Estimates only: a machine-learned model predicted what each named method would give, and no value below is a calculation or measurement. Some random noise has been added.

Evaluating the relaxed interfacial work of separation for an overlayer of Au(111) on Si-ended X1 oxyorthosilicate-type La2SiO5(010) with a sheet density of 1.4e15 B atoms per cm² at the buried interface (remark: not checked against measurements) with surrogate r2SCAN gives 0.7 J/m2.
For a system consisting of AlF3(01-12) (rhombohedral trifluoride structure) covered first with Cl at an areal density of 9.0 nm^-2 and then with TiAl(101) (remark: not checked against measurements), the surrogate r2SCAN relaxed separation work (lower of the values for leaving the impurity on the film or on the substrate) is 0.31 J/m².
Estimated interfacial work of separation (both surfaces relaxed, impurity retained by the one that binds it more strongly) for a film of RuAl(110) on W2C(101) (ζ-Fe2N structure) with S impurities at 1.2e15 cm⁻² at the interface (remark: not checked against measurements) (surrogate r2SCAN): about 2.11 J/m2.
In the surrogate r2SCAN+rVV10 description of the Cr(110)-on-rock salt-type NbN(001) interface carrying B at 0.40 monolayer coverage (remark: this method has passed no lab check, and failed one on pairs that react), the separation energy per unit area (after relaxation, impurity kept on the side that minimizes the energy) is 3.51 J/m2.
We consider the TiN(001)/tetragonal zirconia-type HfO2(101) stack with H at 4.5 atoms per nm² between the layers (remark: not checked against measurements), for which the surrogate r2SCAN relaxed adhesion energy (work per area to split the interface, minimized over which surface keeps the impurity) is 0.9 J/m².
Here the relaxed work of adhesion for the Rh(001)/Si3N4(0001) (β-silicon nitride structure) interface with an amount of H equivalent to 0.80 ML (remark: this method failed its lab check) is given by surrogate r2SCAN+rVV10 as about 1.6 J/m².
The predicted relaxed work of separation (impurity left on the energetically preferred surface) for Os(0001) on Ga2O3(100) (β-gallia structure) with 1.1e15 atoms/cm² of H where the two meet (remark: not checked against measurements), using surrogate r2SCAN, is 0.37 J/m².
The surrogate r2SCAN work of separation for Cu(111) deposited over S at a dose of 1.6e14 cm^-2 on Zr-ended ZrB2(0001) (aluminium diboride structure) (remark: not checked against measurements) is 2.7 J/m2.
The table lists the surrogate r2SCAN relaxed work of separation (cost per unit area of detaching the film, with the impurity on the more favourable face) for In(101)/baddeleyite-type ZrO2(001) with 3.0 atoms/nm² of N between film and substrate (remark: not checked against measurements) as 0.7 J/m2.
With the surrogate r2SCAN+rVV10 functional, the relaxed separation energy per unit area for Os(0001) on corundum-type Al2O3(0001) with 3.8e14 atoms/cm² of Si where the two meet (remark: this method failed a lab check: a work of adhesion's change between two substrates) works out to 1.8 J/m².
The surrogate r2SCAN functional places the separation energy per unit area (after relaxation, impurity kept on the side that minimizes the energy) for Pt-ended PtCoO2(0001) (delafossite structure) covered first with Ti at an areal density of 6.3 nm^-2 and then with Ni(111) (remark: not checked against measurements) at 3.4 J/m2.
With exchange and correlation described by surrogate r2SCAN, the relaxed work of separation (impurity left on the energetically preferred surface) for the NiAl(110)/antifluorite-type Li2O(110) interface with an amount of B equivalent to 0.50 ML (remark: not checked against measurements) is 1.7 J/m2.
Next is V-ended 211 MAX-type V2AlC(0001) coated with Sn(100), with a sheet density of 1.2e15 N atoms per cm² at the boundary (remark: not checked against measurements), where surrogate r2SCAN puts the work of separation at 1.12 J/m².
In this work, the relaxed adhesion energy (work per area to split the interface, minimized over which surface keeps the impurity) for Fe(110) on HfC(001) (rock salt structure) with N at 2/3 monolayer coverage between them (remark: this method has passed no lab check, and failed one on pairs that react) at the surrogate r2SCAN+rVV10 level is about 2.1 J/m2.
